Estimates, from a fitted model

For each compound: ML-estimated Debye θ [K]; ML-estimated linear thermal expansion coefficient [10⁻⁶/K]; ML-estimated temperature of fusion [kelvin]; ML-estimated elastic modulus [GPa]
Co$_{15}$Ge$_{26}$: 396, 13.9, 1151, 180
PrTiTe$_{11}$: 165, 15.9, 939, 42
CePRu (P$\bar{6}$2m, #189): 288, 9.6, 1901, 140
Ba$_{0.92}$Ni$_4$Sb$_{5.8}$Sn$_{6.2}$: 266, 13.5, 1069, 110
Ca$_2$As: 319, 17.2, 1824, 76
YCu$_{4.9}$Ni$_{0.1}$: 332, 15.0, 1290, 120
BaGe$_3$Pd$_{0.06}$Pt$_{0.94}$: 280, 14.7, 1397, 110
Fe1.1S1.9In: 251, 13.3, 1184, 64
Cr0.78Fe1.22As: 348, 16.4, 1305, 150
AlPd$_2$O: 258, 12.5, 1552, 120
MnRhSb$_3$: 233, 12.0, 1099, 100
TiB$_{0.591}$As$_{1.379}$: 458, 9.5, 1676, 220
NSnZn$_3$: 239, 16.9, 716, 72
Pd7Cl16: 164, 21.7, 583, 23
C$_2$FeHf: 482, 8.1, 2203, 310
LaNiGe2: 345, 13.2, 1596, 130
CdRh3C: 334, 9.4, 1501, 200
Ni$_{0.8}$Zn$_{0.2}$ (Fm$\bar{3}$m, #225): 421, 13.2, 1418, 190
SrSiAg2Se4: 183, 15.2, 1176, 41
Ir$_{0.551}$Sc$_{0.029}$Ta$_{0.36}$Se$_2$: 189, 11.2, 1512, 63
CrCu$_2$O$_4$: 388, 9.2, 1218, 100
Rb$_6$ZnSn$_2$: 125, 39.1, 747, 13
Li3Er10Ni: 170, 16.8, 1026, 43
Tb$_6$Rh$_7$Al$_{16}$: 330, 11.1, 1666, 150